| compound | method | remark | hole barrier from the first layer into the second [eV] |
|---|---|---|---|
| junction between NaSbO$_3$ and BaHf$_{0.25}$Ge$_{0.75}$O$_3$, (001) orientation, at the in-plane lattice constant of PbTiO$_3$ | an ML model of a dielectric-dependent hybrid + SOC | this method failed a lab check | -0.70 |
| Sr0.5Pb0.5Zr0.75Hf0.25O3/Ba0.5Pb0.5Hf0.25Sn0.75O3 on NdScO3(001) | an ML model of a dielectric-dependent hybrid + SOC | this method failed a lab check | 0.81 |
| junction between Ba$_{0.5}$Pb$_{0.5}$HfO$_3$ and Sr$_{0.5}$Pb$_{0.5}$Hf$_{0.75}$Sn$_{0.25}$O$_3$, (001) orientation, at the in-plane lattice constant of BaHf$_{0.25}$Ti$_{0.75}$O$_3$ | an ML model of a dielectric-dependent hybrid + SOC | this method failed a lab check | -0.12 |
| junction between SrSn$_{0.25}$Ti$_{0.75}$O$_3$ and BaSn$_{0.25}$Ti$_{0.75}$O$_3$, (001) orientation, at the in-plane lattice constant of BaSn$_{0.25}$Ti$_{0.75}$O$_3$ | an ML model of a dielectric-dependent hybrid + SOC | this method failed a lab check | 0.04 |
| junction between PbTi$_{0.25}$Ge$_{0.75}$O$_3$ and KSbO$_3$, (001) orientation, at the in-plane lattice constant of NdScO$_3$ | an ML model of a dielectric-dependent hybrid + SOC | this method failed a lab check | 1.10 |
| junction between Sr$_{0.5}$Pb$_{0.5}$Hf$_{0.25}$Ge$_{0.75}$O$_3$ and YAl$_{0.75}$In$_{0.25}$O$_3$, (001) orientation, at the in-plane lattice constant of Sr$_{0.5}$Pb$_{0.5}$Hf$_{0.25}$Ge$_{0.75}$O$_3$ | an ML model of a dielectric-dependent hybrid + SOC | this method failed a lab check | 0.91 |
| junction between β-Al$_{0.75}$In$_{0.5}$Ga$_{0.75}$O$_3$ and β-Al$_{0.75}$Ga$_{1.25}$O$_3$, (010) orientation, at the in-plane lattice constant of β-Al$_{0.5}$Ga$_{1.5}$O$_3$ | an ML model of a dielectric-dependent hybrid + SOC | this method failed a lab check | 0.07 |
| junction between LaAl$_{0.5}$Lu$_{0.5}$O$_3$ and AgTaO$_3$, (001) orientation, at the in-plane lattice constant of LaScO$_3$ | an ML model of a dielectric-dependent hybrid + SOC | this method failed a lab check | -0.41 |
| junction between β-AlIn$_{0.25}$Ga$_{0.75}$O$_3$ and β-In$_{0.25}$Ga$_{1.75}$O$_3$, ($\bar{2}$01) orientation, at the in-plane lattice constant of β-Al$_{0.25}$Ga$_{1.75}$O$_3$ | an ML model of a dielectric-dependent hybrid + SOC | this method failed a lab check | -0.20 |
| junction between K$_{0.5}$Na$_{0.5}$NbO$_3$ and PbHf$_{0.5}$Sn$_{0.5}$O$_3$, (001) orientation, at the in-plane lattice constant of SrTiO$_3$ | an ML model of a dielectric-dependent hybrid + SOC | this method failed a lab check | -0.75 |
| junction between KTa$_{0.75}$Sb$_{0.25}$O$_3$ and PbSn$_{0.5}$Ti$_{0.5}$O$_3$, (001) orientation, at the in-plane lattice constant of LaInO$_3$ | an ML model of a dielectric-dependent hybrid + SOC | this method failed a lab check | -0.86 |
| junction between β-Al$_{1.5}$In$_{0.5}$O$_3$ and β-Al$_{0.75}$In$_{0.5}$Ga$_{0.75}$O$_3$, (001) orientation, at the in-plane lattice constant of β-Al$_{0.5}$In$_{0.25}$Ga$_{1.25}$O$_3$ | an ML model of a dielectric-dependent hybrid + SOC | this method failed a lab check | -0.36 |
| junction between La$_{0.5}$Y$_{0.5}$Al$_{0.25}$Ga$_{0.75}$O$_3$ and LaAl$_{0.75}$Y$_{0.25}$O$_3$, (001) orientation, at the in-plane lattice constant of Ba$_{0.5}$Pb$_{0.5}$Hf$_{0.5}$Ti$_{0.5}$O$_3$ | an ML model of a dielectric-dependent hybrid + SOC | this method failed a lab check | -0.07 |
| NaNbO3–KTaO3 heterointerface, strained to BiAl0.25Sc0.75O3 (001) | an ML model of a dielectric-dependent hybrid + SOC | this method failed a lab check | 0.18 |
| β-Al1.5Ga0.5O3/β-Al0.5In0.25Ga1.25O3 on β-Ga2O3(010) | an ML model of a dielectric-dependent hybrid + SOC | this method failed a lab check | -0.22 |
| junction between β-In$_{0.5}$Ga$_{1.5}$O$_3$ and β-Al$_{0.25}$Ga$_{1.75}$O$_3$, (010) orientation, at the in-plane lattice constant of β-Al$_{0.25}$Ga$_{1.75}$O$_3$ | an ML model of a dielectric-dependent hybrid + SOC | this method failed a lab check | 0.04 |
| junction between AgTa$_{0.5}$Nb$_{0.5}$O$_3$ and LaScO$_3$, (001) orientation, at the in-plane lattice constant of KTaO$_3$ | an ML model of a dielectric-dependent hybrid + SOC | this method failed a lab check | 0.71 |
| AgNbO3/K0.5Na0.5Ta0.25Nb0.75O3 on BaZr0.25Ge0.75O3(001) | an ML model of a dielectric-dependent hybrid + SOC | this method failed a lab check | 0.68 |
| BiAlxY1−xO3 (x = 0.25)/KTaO3 heterojunction on AgNbO3(001) | an ML model of a dielectric-dependent hybrid + SOC | this method failed a lab check | 1.16 |
| junction between β-In$_{0.25}$Ga$_{1.75}$O$_3$ and β-AlGaO$_3$, ($\bar{2}$01) orientation, at the in-plane lattice constant of β-Al$_{1.25}$In$_{0.25}$Ga$_{0.5}$O$_3$ | an ML model of a dielectric-dependent hybrid + SOC | this method failed a lab check | 0.37 |
| junction between Sr$_{0.5}$Pb$_{0.5}$Ti$_{0.75}$Ge$_{0.25}$O$_3$ and LaAlO$_3$, (001) orientation, at the in-plane lattice constant of LSAT | an ML model of a dielectric-dependent hybrid + SOC | this method failed a lab check | 1.15 |
| β-Al0.5Ga1.5O3/β-Al0.75In0.25GaO3 on β-Al0.5In0.25Ga1.25O3(001) | an ML model of a dielectric-dependent hybrid + SOC | this method failed a lab check | 0.07 |
| junction between β-Al$_{0.75}$Ga$_{1.25}$O$_3$ and β-Al$_{0.75}$In$_{0.25}$GaO$_3$, (001) orientation, at the in-plane lattice constant of β-Al$_{0.25}$Ga$_{1.75}$O$_3$ | an ML model of a dielectric-dependent hybrid + SOC | this method failed a lab check | -0.03 |
| junction between CaSn$_{0.5}$Ti$_{0.5}$O$_3$ and Ba$_{0.5}$Sr$_{0.5}$TiO$_3$, (001) orientation, at the in-plane lattice constant of Ca$_{0.5}$Pb$_{0.5}$Sn$_{0.5}$Ti$_{0.5}$O$_3$ | an ML model of a dielectric-dependent hybrid + SOC | this method failed a lab check | -0.73 |